Machine-learning estimates, not calculations

Compound; Functional; Remark; Work of separation [J/m²]
Yb(100)/Bi2GeO5(100) interface; surrogate r²SCAN+rVV10; this method failed a lab check: work of separation; 2.57
Nb(110)/LaPt2(110) interface; surrogate r²SCAN+rVV10; -; 3.61
BaMg2Sb2(0001)/AlAs(111)B interface; surrogate r²SCAN+rVV10; -; 1.36
Ta5B6(010)/cubic C(110) interface; surrogate r²SCAN+rVV10; this method failed a lab check: work of separation; 5